Read every value below as a machine-learned estimate of what the stated method would give, not as a calculation or measurement. Some random noise has been added.

Surrogate DFT (r2SCAN) segregation energy per dopant atom for the La/Ge(110) interface with B on a host lattice site (remark: an idealized interface): about -0.4 eV.
[surrogate DFT (r2SCAN)] The best-site segregation energy (interface minus semiconductor interior) for a substitutional Sb atom where WB2 meets Si(111) (remark: an idealized interface) is -1.2 eV.
Question: For one Zn atom in an interstitial position at the interface of Si(111) with an overlayer of IrGe (MnP type) (remark: an idealized interface), what is the interface segregation energy (lowest-energy interface site minus semiconductor bulk site) in surrogate DFT (r2SCAN)? Answer: about -2.78 eV.
Estimated solute segregation energy (energy with the dopant at its preferred interface site less that with it in the semiconductor) for the Te-on-Si substitution at the interface that Si(001) forms with Eu (remark: an idealized interface) (surrogate DFT (r2SCAN)): about -5.5 eV.
The surrogate DFT (r2SCAN) number for the dopant segregation energy (best interface site relative to the semiconductor interior, negative if the interface is preferred) of one Ta atom in an interstitial position where SrGe meets Si(110) (remark: an idealized interface) is about -1.7 eV.
Evaluating the interface segregation energy (lowest-energy interface site minus semiconductor bulk site) for a single Al atom replacing Ge at an interface site in the Ca5Si3/Ge(111) stack (remark: an idealized interface) with surrogate DFT (r2SCAN) gives -0.2 eV.
